# ML estimates for real and hypothetical materials (not first-principles results)

Formula	Space group	Case	Functional	Remark	Result
Ni(AsF6)2	P-1	-	ML-r2SCAN+rVV10	-	electron density of states mass 8.6 m_e
hexagonal Pr (0001)/zircon-type HfSiO4 (101) interface, fit 3	-	-	ML-r2SCAN+rVV10 with HSE06 band edges	this method failed a lab check; 4f levels left out	hole barrier 4.97 eV
Zr3MnSi3	Pnma	-	ML-r2SCAN	-	elastic constant (C33) 251 GPa
CsAcCr2O8	I-4m2	-	ML-r2SCAN	-	electron mass (along c) 2.26 m_e
La3SiNi3Sn2	Pm	-	ML-r2SCAN	-	sunlight absorbed by an opaque piece 48.0 %
CuBO3	Pnma	-	ML-r2SCAN+U	-	distance to the next valence band of its spin 0.003 eV
lithium thioantimonate	I-42m	-	ML-r2SCAN	-	hole polaron binding 87 meV
Ca2NiGa3	Fmmm	-	ML-r2SCAN	-	states at Fermi level 0.515 per eV per atom
NbPdAl11	C2/m	-	ML-r2SCAN	-	interband ε2 (1 eV) 73
Si3Ag4S8	C2/c	Si on S's site	ML-DD-RSH-CAM	further charges may be stable	transition level below conduction band (0/-1) 1.57 eV
Mg2Fe3Sb	R-3m	(10-14) surface	ML-r2SCAN	-	tensile surface stress averaged over directions 1.03 N/m
MnMg13	C2/m	-	ML-r2SCAN	-	hydrostatic bulk modulus 41 GPa
Mg24Zn7MoTe32	P-42m	-	ML-r2SCAN+rVV10 shifted to the HSE06 gap	-	predicted onset above band gap 0.511 eV
Co2CuAsO5	Fmmm	at 300 K	ML-r2SCAN+U	-	frequency below which heat is carried (90%) 163 cm-1
Zn2Ga25Ni15Pt3	P-62m	-	ML-r2SCAN	-	lowest plasma frequency 3.32 eV
Ho2Mn2O7	Fd-3m	-	ML-r2SCAN+U	4f moments left out	mean field temperature 101 K
C4Ba8BNaO4	C2/c	-	ML-r2SCAN+rVV10	-	widest phonon gap 690 cm-1
Al (111) deposited on La2SiO5 (−101)	-	-	ML-r2SCAN+rVV10	this method failed a lab check	work of adhesion (at most twice the metal's surface energy) 0.90 J/m²
Ba4I3YO12	R-3m	-	ML-r2SCAN	-	vibrational free energy (600 K) -108 meV/atom
Nb2PS10	P2_12_12	selenium substituting for sulfur, Δμ at the growth limit of lowest defect ΔHf	ML-r2SCAN+rVV10 with HSE06 band edges	further charges may be stable	formation energy with Fermi level at valence band top (charge 0) 0.07 eV
Sr4MgNbIn4	P-62m	-	ML-r2SCAN	-	formation energy with spin-orbit coupling -0.28 eV/atom
Na8Sr3CaGa4N4	P4mm	-	ML-r2SCAN+rVV10	-	cohesive energy 2.79 eV/atom
ordered BaTe0.25S0.75	I4/mmm	-	ML-r2SCAN+rVV10 shifted to the HSE06 gap	-	birefringence at long wavelengths 0.0026
MgGe2	P6_3/mmc	-	ML-r2SCAN	-	plasmonic quality −ε1/ε2 at 633 nm 0.03